Crystal	Symmetry	Theory	P-wave velocity VP [km s⁻¹]
LiBaTmS3	P21/c	ML-r²SCAN+rVV10	4.54